Zn4Ag3Si (P4/mmm) by ML-r2SCAN -> cohesive energy 2.30 eV per atom
cubic Zr3CdO4F6 (Fm-3m) by ML-r2SCAN -> Debye temperature from the first moment of the phonon density of states 626 K